Estimated by a model fitted to DFT

- NiSi(001)/YZn(100): ML-estimated r²SCAN+rVV10 work of separation (WoS) 3.82 J/m^2
- PrOBr(001)/InSb(100): ML-estimated r²SCAN+rVV10 work of separation (WoS) 0.21 J/m^2
- Ho(0001)/V₃B₂(100): ML-estimated r²SCAN+rVV10 work of separation (WoS) 3.89 J/m^2
- ScGe(111)/Y₃Ge₅(010): ML-estimated r²SCAN+rVV10 work of separation (WoS) 1.57 J/m^2
- Cmcm InPO4(011) on P-3m1 CaMg2As2(0001): ML-estimated r²SCAN+rVV10 work of separation (WoS) 1.36 J/m^2
- TaB₂(101̄2)/RbF(100): ML-estimated r²SCAN+rVV10 (remark: this method failed a lab check: work of separation) work of separation (WoS) 0.91 J/m^2
- Rh(111)/zinc blende-type BN(110): ML-estimated r²SCAN+rVV10 (remark: this method failed its lab check) interfacial cleavage energy 2.09 J/m^2
- PtTe₂(0001)/YCu₅(101̄0): ML-estimated r²SCAN+rVV10 work of separation (WoS) 1.7 J/m^2
- P63/mmc Ta2GaC(0001) on Cmcm Y3Ge4(001): ML-estimated r²SCAN+rVV10 work of separation (WoS) 3.63 J/m^2
- SrPd₅(112̄1)/Cu₃Ge(100): ML-estimated r²SCAN+rVV10 work of separation (WoS) 2.94 J/m^2
- Os(101̄0)/TaO₂(110): ML-estimated r²SCAN+rVV10 work of separation (WoS) 2.54 J/m^2
- ScPd₃(111)/Tb(0001): ML-estimated r²SCAN+rVV10 work of separation (WoS) 3.28 J/m^2